{"formula": "ZrTiSi2", "sg": "Immm", "case": "paired Ti-on-Si and Si-on-Ti antisites, charge: 0", "xc": "ML-r²SCAN", "formation energy of a pair of neighbouring anti-site defects [eV]": 3.3}
{"formula": "amorphous Sb38W12S50", "xc": "ML-r²SCAN+rVV10", "remark": "a learned potential made the glass", "ρ [g/cm^3]": 4.8}
{"formula": "Bi(0001)/NaTaO3(010) (orthorhombic perovskite type) interface", "xc": "ML-r²SCAN+rVV10", "remark": "this method failed a lab check", "ideal work of separation [J m⁻²]": 0.3}
{"formula": "Y7Mg6Ga6Ni6Pd3", "sg": "C2/m", "xc": "ML-r²SCAN", "heat of formation [eV atom⁻¹]": -0.6}
{"formula": "Ag2BiMg2GaTe2O12", "sg": "I41/acd", "xc": "ML-r²SCAN", "shear modulus of elasticity [GPa]": 52}
{"formula": "graphite contact to monolayer ZrS3", "xc": "ML-r²SCAN+rVV10", "energy per unit area to separate the interface into unrelaxed slabs [J m⁻²]": 0.3}
{"formula": "Si32Ge5Se50S13 glass", "xc": "an ML model of a learned potential", "ρ [g/cm^3]": 2.9}
{"formula": "MgCd2SiHgS6(010) slab", "sg": "P-1", "case": "from the bulk band edges", "xc": "ML-HSE06", "ionization energy [eV]": 7.0}
{"formula": "NaBa3IrO6", "sg": "R-3c", "xc": "ML-r²SCAN", "shear modulus of elasticity [GPa]": 45}
{"formula": "As49Si8Se43 glass", "xc": "ML-r²SCAN+D3", "remark": "a learned potential made the glass", "estimated bandgap without tail states [eV]": 1.7}
{"formula": "hexagonal HfB2(11-20)/tetragonal BaTiO3(110)", "xc": "ML-r²SCAN+rVV10", "remark": "this method failed a lab check", "ideal work of separation [J m⁻²]": 2.2}
{"formula": "GeO2", "sg": "Pbcn", "case": "H_i defect", "xc": "ML-HSE06", "remark": "further charges may be stable", "(+1/0) thermodynamic transition level above the valence band edge [eV]": 4.0}
{"formula": "amorphous Sn33Sb12S31Te24", "xc": "ML-HSE06", "remark": "a learned potential made the glass", "estimated bandgap without tail states [eV]": 1.6}
{"formula": "Sr7CuIr2Fe6O24", "sg": "Amm2", "xc": "ML-r²SCAN+U", "estimated electronic band gap [eV]": 0.0}
{"formula": "Zr9HfO20", "sg": "P1", "xc": "ML-r²SCAN+U and HSE06", "total (electronic + ionic) dielectric constant": 22}
{"formula": "Re(0001) on HfSiO4(101) (zircon structure)", "xc": "ML-r²SCAN+rVV10 with HSE06 band edges", "n-type SBH [eV]": 3.5}
{"formula": "Li6TiBi", "sg": "P4/mmm", "xc": "ML-r²SCAN+rVV10", "bulk elastic modulus [GPa]": 28}
{"formula": "SrCaP2", "sg": "P-62m", "case": "O_P defect", "xc": "ML-HSE06", "remark": "further charges may be stable", "(+1/0) thermodynamic transition level above the valence band edge [eV]": 0.1}
{"formula": "94.2ZnO-5.8In2O3 glass (mol%)", "xc": "ML-r²SCAN", "remark": "a learned potential made the glass", "static dielectric constant": 13}
{"formula": "hexagonal Mg(0001)/monoclinic ScNbO4(010)", "xc": "ML-r²SCAN+rVV10", "remark": "this method failed a lab check", "ideal work of separation [J m⁻²]": 0.8}
{"formula": "hexagonal LiO(11-20)/trigonal SnS2(0001)", "xc": "ML-r²SCAN+rVV10", "remark": "this method failed a lab check", "ideal work of separation [J m⁻²]": 0.4}
{"formula": "Mo", "case": "single nickel impurity atom", "xc": "ML-r²SCAN", "solution enthalpy referenced to the pure solute element [eV]": 0.9}
{"formula": "La2Ir3CuGe4", "sg": "P-4m2", "xc": "ML-r²SCAN", "free-carrier plasma frequency [eV]": 4.0}
{"formula": "Pm-3m SmRh(110) on P4/nmm LaSF(001)", "xc": "ML-r²SCAN+rVV10 with HSE06 band edges", "remark": "this method failed a lab check; 4f levels left out", "n-type SBH [eV]": -0.3}
{"formula": "Ca2N/SiGe(110) contact", "xc": "ML-r²SCAN with HSE06 band edges", "remark": "this method failed a lab check", "n-type SBH [eV]": 0.8}
{"formula": "Be4ThN4", "sg": "I4/m", "xc": "ML-r²SCAN", "electron effective mass m* [m_0]": 0.6}
{"formula": "Mg2SiTe4", "sg": "I-42m", "case": "temperature: 300", "xc": "ML-r²SCAN+rVV10", "isotopically pure average lattice thermal conductivity at room temperature (r2SCAN, BTE) [W/m·K]": 3}
{"formula": "Ba3Te4Bi4", "sg": "Immm", "xc": "ML-r²SCAN+rVV10", "estimated electronic band gap [eV]": 0.0}
{"formula": "MnScZrS3", "sg": "Cmcm", "xc": "ML-r²SCAN", "free-carrier plasma frequency [eV]": 2.5}
{"formula": "CaNbF6", "sg": "C2/m", "xc": "ML-r²SCAN", "ion-clamped dielectric constant": 2.1}
{"formula": "Sr2NbN3", "sg": "C2/c", "case": "C_N defect, in the growth that favours it most", "xc": "ML-r²SCAN with HSE06 band edges", "remark": "further charges may be stable", "defect formation energy E^f for a mid-gap Fermi level [eV]": 1.2}
{"formula": "RuB2/CdTe(001) contact", "xc": "ML-r²SCAN", "γ_int [J m⁻²]": 1.6}